{"compound": "K2SiSe3", "space_group": "P-1", "method": "ML-r2SCAN and r2SCAN+rVV10", "ionic dielectric constant": 3.21}
{"compound": "SrYLiSe2S", "space_group": "Cmcm", "method": "ML-DFT-r2SCAN", "ionic dielectric constant": 9.1}
{"compound": "K2SbAsPtSe6", "space_group": "P-1", "method": "ML-r2SCAN and r2SCAN+rVV10", "ionic dielectric constant": 5.2}
{"compound": "WMoO6", "space_group": "P-6", "method": "ML-DFT-r2SCAN", "ionic dielectric constant": 28.3}
{"compound": "HgNd2ZnS5", "space_group": "I4/mcm", "method": "ML-DFT-r2SCAN", "ionic dielectric constant": 16.3}
{"compound": "Li3As", "space_group": "P63/mmc", "method": "ML-DFT-r2SCAN", "ionic dielectric constant": 6.2}
{"compound": "PdTa2O6", "space_group": "P-31m", "method": "ML-PBEsol+U", "ionic dielectric constant": 21.0}
{"compound": "MgCdTe2", "space_group": "R3m", "method": "ML-r2SCAN and r2SCAN+rVV10", "ionic dielectric constant": 2.58}
{"compound": "Zr2MoO4(PO4)2", "space_group": "Pbcn", "method": "ML-DFT-r2SCAN", "ionic dielectric constant": 6.2}
{"compound": "Ba3Ge2B6O16", "space_group": "P-1", "method": "ML-DFT-r2SCAN", "ionic dielectric constant": 6.0}
{"compound": "CdFeO2", "space_group": "P-42_1m", "method": "ML-r2SCAN+U and HSE06", "ionic dielectric constant": 7.0}
{"compound": "Bi4S3Se3", "space_group": "R3m", "method": "ML-r2SCAN and r2SCAN+rVV10", "ionic dielectric constant": 42.4}
{"compound": "BaCaAu2S5", "space_group": "P2_1/c", "method": "ML-r2SCAN and r2SCAN+rVV10", "ionic dielectric constant": 6.3}
{"compound": "SrB2Se4", "space_group": "Cccm", "method": "ML-r2SCAN and r2SCAN+rVV10", "ionic dielectric constant": 2.75}
{"compound": "LaMoO3", "space_group": "Pnma", "method": "ML-DFT-r2SCAN", "ionic dielectric constant": 15.6}
{"compound": "CaFr2ZrF8", "space_group": "I-4", "method": "ML-DFT-r2SCAN", "ionic dielectric constant": 7.0}
{"compound": "Cs3NaLi2Ag6As4", "space_group": "P-3", "method": "ML-DFT-r2SCAN", "ionic dielectric constant": 5.5}
{"compound": "Rb3Tl9B4Se12", "space_group": "Cc", "method": "ML-r2SCAN and r2SCAN+rVV10", "ionic dielectric constant": 12.5}
{"compound": "Cu6MoW2O12", "space_group": "P-6m2", "method": "ML-DFT-r2SCAN", "ionic dielectric constant": 5.7}
{"compound": "Bi4Te3S3", "space_group": "Cm", "method": "ML-r2SCAN and r2SCAN+rVV10", "ionic dielectric constant": 49}
{"compound": "Ca4Fe6CrO16", "space_group": "I-4", "method": "ML-DFT-r2SCAN", "ionic dielectric constant": 9.2}
{"compound": "Rb3V2O4F5", "space_group": "Pbcm", "method": "ML-r2SCAN and r2SCAN+rVV10", "ionic dielectric constant": 4.7}
{"compound": "Ca2ZnS3", "space_group": "P-3m1", "method": "ML-DFT-r2SCAN", "ionic dielectric constant": 14.0}
{"compound": "CaMg2CrP4", "space_group": "Pca2_1", "method": "ML-DFT-r2SCAN", "ionic dielectric constant": 5.7}
{"compound": "Sr2ZnS3", "space_group": "P-3m1", "method": "ML-DFT-r2SCAN", "ionic dielectric constant": 9.9}
{"compound": "Ca2Mg4Be3S3O6", "space_group": "P21", "method": "ML-DFT-r2SCAN", "ionic dielectric constant": 6.1}
{"compound": "Ba(PF6)2", "space_group": "P1", "method": "ML-r2SCAN and r2SCAN+rVV10", "ionic dielectric constant": 2.67}
{"compound": "Ru2As3P", "space_group": "Pm", "method": "ML-DFT-r2SCAN", "ionic dielectric constant": 11.3}
{"compound": "KMgCl3", "space_group": "Pnma", "method": "ML-r2SCAN and r2SCAN+rVV10", "ionic dielectric constant": 4.05}
{"compound": "Mn3ReO8", "space_group": "P1", "method": "ML-r2SCAN+U and HSE06", "ionic dielectric constant": 11.2}
{"compound": "TiZn4Si3Rh8S24", "space_group": "P2_1", "method": "ML-DFT-r2SCAN", "ionic dielectric constant": 2.35}
{"compound": "RbErS2", "space_group": "R-3m", "method": "ML-r2SCAN and r2SCAN+rVV10", "ionic dielectric constant": 6.3}